amorphous Mg21.5Si20.6O48N9.8 | ML-r2SCAN (remark: a learned potential made the glass) | estimated gap with tail states 3.5 eV
amorphous germanium-tellurium (9 at.% Ge and 91 at.% Te) | ML-HSE06 (remark: a learned potential made the glass) | estimated gap without tail states 1.2 eV
amorphous Ti21.6Si13.8Ta1.9O37.7N25.1 | ML-HSE06 (remark: a learned potential made the glass) | estimated gap with tail states 2.8 eV
amorphous Si48Ta29Ti13Al10 oxide | ML-r2SCAN (remark: a learned potential made the glass) | estimated gap with tail states 3.4 eV